Within ML-r²SCAN, Se solute in Rh at 500 K is found to have a free energy of segregation to grain boundaries of -1.14 eV.

Within ML-r²SCAN, LaYHf4CoBiO14 (space group P21) is found to have a bulk modulus of 180 GPa.